## O$_{5}$RaSr$_{4}$ in C2/m, monoclinic, (101) facet
ML-r²SCAN results
filled surface states above valence top: 0.166 eV